Estimated by a model fitted to DFT

ML-estimated HSE06 gives the nearest-neighbour pair of the Ni-on-B substitution and one Cl atom in place of a host N atom in c-BN (remark: shallow levels aren't counted) a position of the +2/+1 level above the VBM of 0.11 eV.